Estimated by a model fitted to DFT

[ML-HSE06] 3C-SiC (F-43m), C on Si's site next to interstitial Cu: Eb (isolated defects minus complex) for C_Si^0 + Cu_i^+1 -> (C_Si–Cu_i)^+1 = 0.77 eV